Surrogate-model predictions

anatase TiO₂ in I4₁/amd, No. 141, Re hopping between interstitial positions, 2+ charge state / estimated r2SCAN / migration barrier: 1.7 eV
monoclinic Ga₂O₃, Mn_Ga-Va_O associate / ML-predicted HSE06 / binding energy Eb for Mn_Ga (q = +1) + Va_O (q = +2) -> (Mn_Ga–Va_O) (q = +3) (positive if bound): -0.66 eV
Ge, Al_Ge-F_Ge associate / ML-predicted HSE06 (remark: shallow levels aren't counted) / (0/1-) defect level above the top of the valence band: 0.69 eV
BN in F-43m, Ga on B's site next to Nb on B's site / ML-predicted HSE06 (remark: shallow levels aren't counted) / (1-/2-) defect level below the bottom of the conduction band: 0.16 eV
C in Fd-3m, interstitial Cr next to interstitial N / ML-HSE06 / binding energy Eb for Crᵢ (q = +1) + Nᵢ (q = -1) -> (Crᵢ–Nᵢ) (q = 0) (positive if bound): 4.01 eV
Si, Va_Si-Naᵢ associate / estimated HSE06 (remark: shallow levels aren't counted) / (1+/0) defect level above the top of the valence band: 0.23 eV
corundum (Al₂O₃), Be_Al-Sn_Al associate / surrogate HSE06 (remark: shallow levels aren't counted) / (2+/1+) defect level above the top of the valence band: 0.48 eV
4H-SiC in P63mc, O on C's site next to Sc on Si's site / ML-estimated HSE06 (remark: shallow levels aren't counted) / (1+/0) defect level above the top of the valence band: 2.52 eV
wurtzite ZnO in P63mc, Ag on Zn's site next to a vacancy of Zn / ML-estimated HSE06 / binding energy Eb for Ag_Zn (q = -1) + Va_Zn (q = -2) -> (Ag_Zn–Va_Zn) (q = -3) (positive if bound): -0.77 eV
GaN, Te_N-Nᵢ associate / ML-predicted HSE06 / binding energy Eb for Te_N (q = +1) + Nᵢ (q = +1) -> (Te_N–Nᵢ) (q = +2) (positive if bound): -1.15 eV
ordered Hf₀.₅Zr₀.₅O₂ in Pc, No. 7, Ge_Hf-Sc_Hf associate, alloy in an ordered configuration / surrogate HSE06 (remark: shallow levels aren't counted) / (1+/0) defect level above the top of the valence band: 0.61 eV
hexagonal La₂O₃ in P-3m1, No. 164, C_O-C_O associate / ML-HSE06 (remark: shallow levels aren't counted) / (0/1-) defect level above the top of the valence band: 4.06 eV
AlN, Nᵢ-Naᵢ associate / estimated HSE06 / binding energy Eb for Nᵢ (q = -3) + Naᵢ (q = +1) -> (Nᵢ–Naᵢ) (q = -2) (positive if bound): 2.43 eV
monoclinic HfO2 in P21/c, Li on Hf's site next to a vacancy of O / ML-estimated HSE06 / binding energy Eb for Li_Hf (q = -3) + Va_O (q = 0) -> (Li_Hf–Va_O) (q = -3) (positive if bound): 0.22 eV
monoclinic ZrO₂, B_Zr-C_O associate / surrogate HSE06 (remark: shallow levels aren't counted) / (1+/3-) defect level above the top of the valence band: 3.68 eV
cuprite (Cu₂O), defect pair of a Mn interstitial and a vanadium interstitial / ML-predicted HSE06 / binding energy Eb for Mnᵢ (q = 0) + vanadiumᵢ (q = 0) -> (Mnᵢ–vanadiumᵢ) (q = 0) (positive if bound): 1.13 eV
ZnSe, Fe hopping between interstitial positions, neutral charge state / surrogate r2SCAN / migration barrier: 0.61 eV
rutile SnO₂, Al_Sn-C_O associate / ML-estimated HSE06 / binding energy Eb for neutral pair from neutral constituents (positive if bound): 3.44 eV
β-Si₃N₄, Y_Si-Zr_Si associate / ML-HSE06 (remark: shallow levels aren't counted) / (0/1-) defect level above the top of the valence band: 0.99 eV
GaSb in F-43m, Ta migration by the vacancy mechanism, zinc-blende, on Ga's site, paired with a vacancy of Ga, charge +2 / ML-predicted r2SCAN / migration barrier: 1.91 eV
ZrSiO4 in I41/amd, Zn on Zr's site next to interstitial K / estimated HSE06 / binding energy Eb for Zn_Zr (q = 0) + Kᵢ (q = +1) -> (Zn_Zr–Kᵢ) (q = +1) (positive if bound): 0.78 eV
zinc-blende CdTe in F-43m, La on Cd's site next to interstitial F / surrogate HSE06 / binding energy Eb for La_Cd (q = +1) + Fᵢ (q = -1) -> (La_Cd–Fᵢ) (q = 0) (positive if bound): 0.59 eV
GaAs, N_As-Coᵢ associate / ML-HSE06 / binding energy Eb for neutral pair from neutral constituents (positive if bound): 0.12 eV
MgO in Fm-3m, Pd migration by the interstitial mechanism, rock-salt, charge +1 / estimated r2SCAN / migration barrier: 0.48 eV
ordered zinc-blende In₀.₅Ga₀.₅As in P-4m2, No. 115, Pt hopping between interstitial positions, 2+ charge state / surrogate r2SCAN / migration barrier: 0.75 eV
sphalerite (ZnS), Si_Zn-W_Zn associate / ML-estimated HSE06 (remark: shallow levels aren't counted) / (4+/3+) defect level above the top of the valence band: 0.69 eV
zinc-blende Si₀.₅Ge₀.₅, Va_Ge-Cuᵢ associate, alloy in an ordered configuration / ML-estimated HSE06 (remark: shallow levels aren't counted) / (1-/2-) defect level above the top of the valence band: 0.88 eV
InGaZnO4 in P2/m, Ge on In's site next to Y on In's site, an ordered alloy / estimated HSE06 / binding energy Eb for neutral pair from neutral constituents (positive if bound): 0.1 eV
cubic Sc₂O₃ in Ia-3, No. 206, Si_O-Sn_Sc associate / surrogate HSE06 / binding energy Eb for Si_O (q = -2) + Sn_Sc (q = -1) -> (Si_O–Sn_Sc) (q = -3) (positive if bound): 0.48 eV
molybdenite (MoS₂) in P6₃/mmc, No. 194, B_Mo-Cu_Mo associate / ML-estimated HSE06 (remark: shallow levels aren't counted) / (2-/3-) defect level above the top of the valence band: 0.99 eV
quartz (SiO₂) in P3₂21, No. 154, Ag_Si-Fᵢ associate / ML-estimated HSE06 (remark: shallow levels aren't counted) / (1+/0) defect level below the bottom of the conduction band: 7.06 eV